## AgPtV₄ (space group C2/m)
ML-r2SCAN+rVV10 results
ΔH_f (incl. SOC): -0.16 eV atom⁻¹